ML estimates for known or invented materials (not simulated directly):

ML-r2SCAN+rVV10 run on zinc(0001)/barium tungstate (001) (scheelite type) (remark: this method failed a lab check) finished: work of separation (WoS) = 0.40 J/m²
ML-DFT-r2SCAN run on HgInPSe (R3m, rhombohedral) finished: high-frequency dielectric constant ε∞ (r2SCAN) = 11.4
ML-DFT-r2SCAN run on Hf3Zr5O15 (P1), (11-2) surface finished: E_surf = 1.35 J/m²
ML-DFT-HSE06 run on K3Na4Si3(BF4)F18 (Imm2, orthorhombic) finished: high-frequency relative permittivity = 1.86
ML-r2SCAN with HSE06's shift run on melt-quenched amorphous SiBAlOx (Si:B:Al = 52:30:18) (remark: a learned potential made the glass; this method failed a lab check) finished: estimated Tauc band gap = 7.37 eV
ML-DFT-r2SCAN run on Zr5Si3 on ZnTe(110) finished: γ_int = 0.65 J/m²
ML-r2SCAN+rVV10 run on bilayer Hg3AsSe4I (remark: this method failed a lab check) finished: interlayer separation energy = 0.314 J/m²
an ML model of the study of adsorption in HSE06 (starting from r2SCAN's structures) run on calcium yttrium aluminate (CaYAlO4) (Cmcm, orthorhombic), (010) slab finished: energy of adsorption of H2O from the Heyd–Scuseria–Ernzerhof (HSE06) functional = -0.97 eV
ML-DFT-r2SCAN run on Ag3Sb on ZnO(10-10) finished: γ_int = 0.91 J/m²
ML-r2SCAN with HSE06's shift run on amorphous La52Zr40Ge8 oxide (remark: a learned potential made the glass; this method failed a lab check) finished: estimated Tauc band gap = 5.23 eV
an ML model of a learned potential run on melt-quenched amorphous SiTaYOx (Si:Ta:Y = 61:25:14) finished: density (d) = 3.89 g cm⁻³
ML-r2SCAN+rVV10 run on C22H30NiS4 (P-1, triclinic) finished: formation energy per atom = -0.07 eV/atom
ML-r2SCAN+U run on FeMn4O8 (C2/m, monoclinic), calculated at 300 K finished: kL (no isotope scattering) = 9.7 W m⁻¹ K⁻¹
ML-DFT-r2SCAN run on Na2Mg3H8 (C2/m, monoclinic) finished: effective mass of holes = 1.75 m0
ML-DFT-r2SCAN run on (130) Ti2VB3 surface (Cmcm, orthorhombic) finished: E_surf = 3.16 J/m²
ML-r2SCAN+rVV10 with HSE06 band edges run on Pt(001) on YTaO4(−111) (M′-fergusonite structure) finished: n-type barrier height = 2.59 eV
ML-DFT-r2SCAN run on (11-3) LiNi3AlS5 surface (C2/m, monoclinic) finished: H adsorption energy (r2SCAN) = -0.19 eV
ML-DFT-r2SCAN run on HfAuZn4 (P6/mmm, hexagonal) finished: G = 48.9 GPa
ML-DFT-r2SCAN run on Al4GeO8 (C2/m, monoclinic), neutral missing O atom (V_O), O-rich finished: ΔEf = 5.76 eV
ML-DFT-r2SCAN run on Co2GaSnGe (P3m1, trigonal) finished: estimated band gap = 0.00 eV
ML-DFT-r2SCAN run on LiSr2GeO6 (P21/c, monoclinic) finished: effective mass of holes = 4.5 m0
ML-r2SCAN with hybrid band edges run on amorphous yttrium monoxide/4H-SiC (remark: a learned potential made the glass; this method failed a lab check) finished: barrier height for electrons going from 4H-SiC to YO = -0.24 eV
ML-r2SCAN+rVV10 run on melt-quenched amorphous MgTaHfOx (Mg:Ta:Hf = 53:26:21) (remark: a learned potential made the glass) finished: mass per unit volume = 6.55 g cm⁻³
ML-r2SCAN+rVV10 run on two-layer CuBr2 slab (remark: this method failed a lab check) finished: interlayer separation energy = 0.219 J/m²
ML-DFT-r2SCAN run on GdSi on AlP(110) finished: γ_int = -0.04 J/m²
ML-DFT-r2SCAN run on Cu4Zn3Ti2 (P4/mmm) finished: bulk resistivity at room temperature = 21.1 micro-ohm cm
ML-DFT-r2SCAN run on HfGa12 (Fm-3m) finished: bulk resistivity at room temperature = 29.0 micro-ohm cm
ML-RPBE run on (101) CaY2ThW5 surface (P2/m, monoclinic) finished: energy of nitrogen adsorption with the revised Perdew–Burke–Ernzerhof (RPBE) functional = -2.28 eV
ML-DFT-r2SCAN run on Ba7Ca10Si4Sn7 (P42/m, tetragonal) finished: high-frequency relative permittivity = 14.9
ML-DFT-r2SCAN run on solid solution of zirconium in platinum at a temperature of 400 K finished: ΔG_seg (bulk → GB) = -0.26 eV
ML-DFT-r2SCAN run on crystalline zirconium nitride–amorphous hafnium silicate interface, interfacial oxygen 2 nm⁻² (remark: a learned potential made the glass; this method failed a lab check) finished: EWF = 4.17 eV
ML-r2SCAN+rVV10 run on I-42d ZnSiAs2(110) on P63mc AlN(11-20) (remark: this method failed a lab check) finished: work of interfacial separation = 1.27 J/m²